Estimates for ideal, clean interfaces

{"formula": "tetragonal Zr9S2(001) on a cubic RuGe(100) substrate", "xc": "ML-predicted r2SCAN+rVV10", "remark": "this method failed a lab check: work of separation", "separation work [J/m2]": 4.3}
{"formula": "Fm-3m TbTe(100) on Immm V3B4(001)", "xc": "ML-predicted r2SCAN+rVV10", "separation work [J/m2]": 2.3}
{"formula": "monoclinic Nb2Se(100) on a tetragonal NbP(101) substrate", "xc": "ML-predicted r2SCAN+rVV10", "separation work [J/m2]": 2.1}
{"formula": "Pm-3m ScRh3(111) on P3121 GaAsO4(01-12)", "xc": "ML-predicted r2SCAN+rVV10", "remark": "this method failed a lab check: work of separation", "separation work [J/m2]": 2}
{"formula": "La(001)/BN(0001) (layered boron nitride type) interface", "xc": "ML-predicted r2SCAN+rVV10", "remark": "this method failed its lab check", "ideal work of separation (W_sep) [J/m2]": 0.3}
{"formula": "hexagonal TaSi2(0001) on a tetragonal Ni2B(110) substrate", "xc": "ML-predicted r2SCAN+rVV10", "separation work [J/m2]": 5}
{"formula": "Mg(0001) on TaN-ended TaN(10−11) (tungsten carbide structure)", "xc": "ML-predicted r2SCAN+rVV10", "remark": "this method has passed no lab check, and failed one on pairs that react", "ideal work of separation (W_sep) [J/m2]": 2.5}
{"formula": "P-43m Cu3TaTe4(110) on Pnma Na2S5(110)", "xc": "ML-predicted r2SCAN+rVV10", "separation work [J/m2]": 0.7}
{"formula": "tetragonal Ti3Ge(101) on a hexagonal ZnO(11-20) substrate", "xc": "ML-predicted r2SCAN+rVV10", "remark": "this method failed a lab check: work of separation", "separation work [J/m2]": 3.1}
{"formula": "Fd-3m Ti2C(100) on P213 CoSi(100)", "xc": "ML-predicted r2SCAN+rVV10", "separation work [J/m2]": 3.9}
{"formula": "hexagonal NbB2(0001) on a hexagonal Ba4Ta2O9(0001) substrate", "xc": "ML-predicted r2SCAN+rVV10", "remark": "this method failed a lab check: work of separation", "separation work [J/m2]": 0.6}
{"formula": "TiN(001)/rock salt-structured NbN(001) interface", "xc": "ML-predicted r2SCAN+rVV10", "remark": "this method has passed no lab check, and failed one on pairs that react", "ideal work of separation (W_sep) [J/m2]": 1.2}
{"formula": "hexagonal ThIr5(0001) on a cubic NbIr3(111) substrate", "xc": "ML-predicted r2SCAN+rVV10", "separation work [J/m2]": 5.8}
{"formula": "CuAu(101)/rock salt-structured VN(110) interface", "xc": "ML-predicted r2SCAN+rVV10", "remark": "this method has passed no lab check, and failed one on pairs that react", "ideal work of separation (W_sep) [J/m2]": 2.3}
{"formula": "cubic HoHg(100) on a cubic ZnSe(110) substrate", "xc": "ML-predicted r2SCAN+rVV10", "remark": "this method failed a lab check: work of separation", "separation work [J/m2]": 2}
{"formula": "P-3m1 Ta2C(01-11) on C2/m AlNbO4(20-1)", "xc": "ML-predicted r2SCAN+rVV10", "remark": "this method failed a lab check: work of separation", "separation work [J/m2]": 1.1}